ML estimates for real and hypothetical materials

[ML-r²SCAN] MnRh15Al4 (space group P4/mmm, no. 123): plasma frequency ωp = 3.78 eV
[ML-r2SCAN+rVV10] Ba2HoSe (space group P2_1/m, no. 11) (remark: 4f levels left out): estimated Eg = 0.00 eV